# Estimates from a network trained on simulations for possibly hypothetical materials

| formula | space group | system | method | remark | result |
|---|---|---|---|---|---|
| amorphous Al45Si36Ni19 oxide | - | - | ML-r²SCAN with HSE06's shift | a learned potential made the glass; this method failed a lab check | estimated Eg (Tauc) 5.00 eV |
| C13H10BrN3O | P-1 | - | ML-G0W0 with spin-orbit coupling | - | estimated energy band gap 4.52 eV |
| BiZn2AlO5 | Pmc2_1 | (010) surface plane | ML-r²SCAN+rVV10 | - | surface energy γ 0.93 J/m2 |
| BeCd3O4 | Pmn2_1 | Li incorporated on the Cd sublattice (Li_Cd) | ML-r²SCAN with HSE06 band edges | further charges may be stable | trap level Et − Ev (0/-1) 0.52 eV |